Compound; Symmetry; System; Functional; Remark; Result
Co2GeO3; P212121; interstitial Co; ML-HSE06 hybrid DFT; further charges may be stable; transition level above valence band (+1/0) 1.31 eV
melt-quenched amorphous Ge₄₃As₁₉Se₂₇S₁₁ (at.%); -; -; ML-r2SCAN+rVV10; a learned potential made the glass; Young's modulus 34.9 GPa
CaPt₄Sr; #216; (311) face; ML-r2SCAN meta-GGA; -; work function 3.32 eV
zircon-type HfSiO₄(101) on tetragonal CuInS₂(101); -; -; ML-r2SCAN+rVV10 with HSE06 band edges; -; valence offset (film less substrate) -2.46 eV
Ir2P on Ge(001); -; -; ML-r2SCAN meta-GGA; -; interface energy 0.69 J/m²
Cd₄S₃Te; #31; sulfur antisite on the cadmium site; ML-r2SCAN+rVV10 with HSE06 band edges; further charges may be stable; transition level above valence band (+1/0) 0.45 eV
melt-quenched amorphous Si₀.₆₈Zr₀.₃₂O₁.₃₃₃N₀.₄₄₄; -; -; ML-r2SCAN+rVV10; a learned potential made the glass; Young's modulus 109 GPa
Mg₃Re electrode on ZrO₂; -; -; ML-r2SCAN meta-GGA; "a learned potential made the glass; this method failed a lab check"; effective work function 3.52 eV
Zn₀.₈₁₂₅Mg₀.₁₈₇₅Se/In₀.₁₂₅Al₀.₈₁₂₅Ga₀.₀₆₂₅P heterojunction on GaAs(110); -; -; ML-HSE06 + SOC; this method failed a lab check; electron barrier from the first layer into the second -0.04 eV
AcHf₂N₃; #194; (101̄0) face; ML-r2SCAN meta-GGA; -; work function 2.51 eV
amorphous Hf0.7B0.3O1.35N0.34 on InP; -; -; ML-r2SCAN with hybrid band edges; "a learned potential made the glass; this method failed a lab check"; electron barrier 2.56 eV
F₆₄Si₁₅W; #215; phosphorus-for-silicon substitution; ML-DD-RSH-CAM; further charges may be stable; transition level above valence band (0/-1) 6.72 eV